crystal, symmetry, case, method, remark, result
Al2TeSe2, "I4_1md, no. 109", "Ge dopant on a Te site (Ge_Te), at the defect's most favorable μ limit", ML-r2SCAN+rVV10 with HSE06 band edges, further charges may be stable, formation energy with the Fermi level at midgap 1.97 eV
Cu3Au(111) on LiF(001) (rock salt structure), -, -, ML-r2SCAN+rVV10, this method failed a lab check, work of separation (WoS) 0.37 J/m²
Tl2SnTe5, I4/mcm, (111) surface, ML-r2SCAN+rVV10, -, ionization potential 4.74 eV
AlPt3RbO8, "P-62c, no. 190", -, ML-r2SCAN+U, -, predicted E_gap 2.16 eV
cubic ZrRu(100)/half-Heusler TaRuSb(110), -, -, ML-r2SCAN+rVV10 with HSE06 band edges, this method failed a lab check, n-type Schottky barrier 0.71 eV
SnIr2Ti3O, "Fd-3m, no. 227", -, ML-DFT-r2SCAN, -, E_form -1.28 eV/atom
Pt3W on amorphous Al2O3, -, -, ML-DFT-r2SCAN, a learned potential made the glass; this method failed a lab check, metal gate effective work function 5.01 eV
a-ZrLaAlMgOx (Zr:La:Al:Mg = 37:35:22:6), -, -, ML-r2SCAN with HSE06's shift, a learned potential made the glass; this method failed a lab check, predicted Tauc gap 5.37 eV
Zr3La4O12(1-10) slab, "P-1, no. 2", -, ML-DFT-r2SCAN, -, ionization potential 5.67 eV
In0.375Al0.625P/Zn0.4375Cd0.5625S on Ge(001), -, -, ML-HSE06 + SOC, this method failed a lab check, ΔE_c (second layer relative to the first layer) -0.40 eV
amorphous Si0.8Nb0.2O1.8N0.2/Ge, -, -, ML-r2SCAN with hybrid band edges, a learned potential made the glass; this method failed a lab check, ΔE_c (barrier for electrons) 2.51 eV
AuNaF4, "C2/c, no. 15", at a temperature of 300 K, ML-DFT-r2SCAN, -, lattice contribution to thermal conductivity in the isotopically pure limit 1.37 W/(m K)
VSe2, "Immm, no. 71", "Se/V site exchange, charge: 0", ML-DFT-r2SCAN, -, energy required to interchange two atoms on nearby lattice sites 3.54 eV
CeTiO3Br, P-6m2, -, ML-r2SCAN+U, -, K_0 90 GPa
BaSe, "Fm-3m, no. 225", "Se vacancy (V_Se) diffusion, path: the easiest", ML-r2SCAN on a learned potential's paths, -, activation energy for migration 1.61 eV
C40 NbGe2, -, "Ge/Nb site exchange, charge: 0", ML-DFT-r2SCAN, -, energy required to interchange two atoms on nearby lattice sites 4.07 eV
Hg3MgSe4, "P-43m, no. 215", -, ML-DFT-r2SCAN, -, "κ_L (avg., isotopically pure, 300 K, r2SCAN-BTE) 0.51 W/(m K)"
SbPO3(010) slab, "P2_1/c, no. 14", -, ML-r2SCAN+rVV10, -, ionization potential 6.19 eV
α-BaCu2Se2(100)/orthorhombic La2TiO5(001) stack, -, -, ML-r2SCAN+rVV10, this method failed a lab check, work of interfacial separation 1.21 J/m²
Al2Mg2Se4S, "P-3m1, no. 164", -, ML-r2SCAN+rVV10, -, K_0 40.0 GPa
Zr(111) slab, "Fm-3m, no. 225", -, ML-RPBE, -, ΔE_OH* (RPBE) -2.12 eV
Ag, Fm-3m, dilute Hf solute, ML-DFT-r2SCAN, -, solution enthalpy referenced to the pure solute element 0.55 eV
amorphous germanium titanium oxide (Ti/(Ge+Ti) = 0.28), -, -, ML-DFT-r2SCAN, a learned potential made the glass, predicted E_g (with band tails) 3.48 eV
Pt2NaSe3, "P6_3mc, no. 186", -, ML-DFT-r2SCAN, -, "κ_L (avg., isotopically pure, 300 K, r2SCAN-BTE) 2.80 W/(m K)"